a Hf5Si3/diamond(111) Schottky junction was studied in ML-r2SCAN meta-GGA, where its interface energy equals 3.2 J/m².
Within ML-r2SCAN meta-GGA, a MoP/ZnTe(001) Schottky junction is found to have an interface energy of 1.4 J/m².
Within ML-r2SCAN meta-GGA, a ZrNi2Si2/diamond(111) Schottky junction is found to have an interface energy of 3.2 J/m².
Within ML-r2SCAN meta-GGA, a NbGa3/GaAs(110) Schottky junction is found to have an interface energy of 1.2 J/m².
a Ta/6H-SiC(0001) Schottky junction was studied in ML-r2SCAN meta-GGA, where its interface energy equals 0.9 J/m².
a WIr/AlGaN2(000-1) Schottky junction was studied in ML-r2SCAN meta-GGA, where its interface energy equals 2.4 J/m².
Within ML-r2SCAN meta-GGA, LaRh2 on 3C-SiC(110) is found to have an interface energy of 1.6 J/m².
a LaZn5/Ga2AsSb(001) Schottky junction was studied in ML-r2SCAN meta-GGA, where its interface energy equals 0.1 J/m².
a TiNi3/InAlP2(110) Schottky junction was studied in ML-r2SCAN meta-GGA, where its interface energy equals 0.9 J/m².
Within ML-r2SCAN meta-GGA, LaSi2 on Ge(111) is found to have an interface energy of -0.1 J/m².
Within ML-r2SCAN meta-GGA, a Pd/Si(001) Schottky junction is found to have an interface energy of -4.0 J/m².
a MgY/H-terminated diamond(110) Schottky junction was studied in ML-r2SCAN meta-GGA, where its interface energy equals 0.0 J/m².